Estimated by a model fitted to DFT

Compound  Theory  Remark  Work of separation [J/m²]
calcium(001)/tantalum nitride (001) (rock salt structure)  ML-r2SCAN+rVV10  this method has passed no lab check, and failed one on pairs that react  1.46
yttrium disilicate (110) [C2/m] grown on NaHoS2(0001) [R-3m]  ML-r2SCAN+rVV10  -  0.71
indium(101) [I4/mmm] grown on molybdenum mononitride (10-10) [P63mc]  ML-r2SCAN+rVV10  -  1.54
P6/mmm TaB2(10-12) on Pm-3m Fe4N(100)  ML-r2SCAN+rVV10  -  5.38
I4/mmm La2BiO2(103) on Pm-3m MgAg(100)  ML-r2SCAN+rVV10  -  1.32
rhodium(001)/carbon(111) (diamond structure)  ML-r2SCAN+rVV10  this method failed its lab check  2.89
copper(100) [Fm-3m] grown on molybdenum trioxide (100) [Pnma]  ML-r2SCAN+rVV10  this method failed a lab check: work of separation  1.08
P63/mmc Sc2O2S(0001) on R-3c RhF3(0001)  ML-r2SCAN+rVV10  -  1.51